# Values estimated by a neural network for real and hypothetical materials

ML-r²SCAN run on Ta3Os5 (No. 65) finished: reflectance at the dip = 49.9 %
ML-r²SCAN run on ScTi3Sn2N2 (P3m1) finished: reflectance at the dip = 47.6 %